ML estimates for materials that may not exist (not simulated directly):

According to ML-r2SCAN, a neutral Sn vacancy in titanium tin rhodium fluoride (TiSnRh2F14) [No. 15] (Sn-rich) has a ΔEf of 9.22 eV.